Surrogate-model predictions

ML-estimated r²SCAN+rVV10 predicts that Na(110) on SrF2(110) (fluorite structure) (remark: this method failed a lab check: a work of adhesion's change between two substrates) has a work of separation (WoS) of 0.46 J/m2.
ML-estimated r²SCAN+rVV10 gives the Fm-3m TbN(100)/Pca21 ZrO2(100) interface a work of interfacial separation of 1.97 J/m2.
ML-estimated r²SCAN+rVV10 predicts that the I4/mmm Gd2BiO2(001)/I4/mcm RbN3(001) interface (remark: this method failed a lab check: work of separation) has a work of interfacial separation of 1.53 J/m2.
ML-estimated r²SCAN+rVV10 gives the Fdd2 Y3Ge5(010)/C2/m TaAs2(20-1) interface a work of interfacial separation of 1.82 J/m2.
ML-estimated r²SCAN+rVV10 predicts that the Fd-3m SrPd2(111)/Pnma YScO3(110) interface (remark: this method failed a lab check: work of separation) has a work of interfacial separation of 1.72 J/m2.
ML-estimated r²SCAN+rVV10 predicts that the I4/mmm NbGa3(001)/Pnma Pd3B(001) interface has a work of interfacial separation of 2.94 J/m2.
ML-estimated r²SCAN+rVV10 predicts that the I4/mmm Mn2Au(001)/Pm-3m YbPd(111) interface has a work of interfacial separation of 2.7 J/m2.
ML-estimated r²SCAN+rVV10 gives the Fm-3m DyH2(111)/Fm-3m Au(110) interface a work of interfacial separation of 2.46 J/m2.
ML-estimated r²SCAN+rVV10 gives Os(0001)/CdF2(110) (fluorite structure) (remark: this method failed a lab check: a work of adhesion's change between two substrates) a work of separation (WoS) of 1.28 J/m2.
ML-estimated r²SCAN+rVV10 predicts that the Pm-3m CuAu3(100)/I41/amd Mo2N(101) interface has a work of interfacial separation of 4.01 J/m2.
ML-estimated r²SCAN+rVV10 gives the Pm-3m BaNbO3(100)/P63/mmc Cr2AlC(10-10) interface a work of interfacial separation of 1.83 J/m2.
ML-estimated r²SCAN+rVV10 predicts that the Fm-3m VH2(111)/Pm-3n Nb3Au(110) interface has a work of interfacial separation of 3.73 J/m2.
ML-estimated r²SCAN+rVV10 gives the R-3m SrSn2As2(0001)/I4/mcm CuAl2(110) interface a work of interfacial separation of 0.86 J/m2.
ML-estimated r²SCAN+rVV10 gives the Pm-3m CsBr(110)/P4/nmm BaZrN2(001) interface a work of interfacial separation of 0.46 J/m2.
ML-estimated r²SCAN+rVV10 predicts that Fm-3m ScSb(100) on P4/nmm SnO(001) (remark: this method failed a lab check: work of separation) has a work of interfacial separation of 0.39 J/m2.
ML-estimated r²SCAN+rVV10 predicts that P42/mnm MnO2(110) on F-43m GaSb(110) has a work of interfacial separation of 1.54 J/m2.
ML-estimated r²SCAN+rVV10 gives the I41/amd Mo2N(001)/Pm-3m MgAg(100) interface a work of interfacial separation of 2.15 J/m2.
ML-estimated r²SCAN+rVV10 gives the Pm-3m ThTe(110)/P6222 TaGe2(10-10) interface a work of interfacial separation of 2.24 J/m2.
ML-estimated r²SCAN+rVV10 gives the P2/c GdTaO4(001)/C2/c BiO2(100) interface a work of interfacial separation of 0.77 J/m2.
ML-estimated r²SCAN+rVV10 predicts that Zn(0001)/TiSi(110) (FeB structure) (remark: this method has passed no lab check, and failed one on pairs that react) has a work of separation (WoS) of 1.85 J/m2.
ML-estimated r²SCAN+rVV10 gives the I4/mmm SnF4(001)/I-42d ZnSnP2(100) interface a work of interfacial separation of 0.38 J/m2.
ML-estimated r²SCAN+rVV10 predicts that the P-3m1 Co2AlSi2(0001)/Pm-3m HfRu(100) interface has a work of interfacial separation of 4.9 J/m2.
ML-estimated r²SCAN+rVV10 predicts that NiAl(110)/InTaO4(−111) (wolframite structure) (remark: this method failed a lab check: a work of adhesion's change between two substrates) has a work of separation (WoS) of 1.28 J/m2.
ML-estimated r²SCAN+rVV10 gives the Fm-3m Co(100)/I41/amd LuPO4(110) interface (remark: this method failed a lab check: work of separation) a work of interfacial separation of 0.77 J/m2.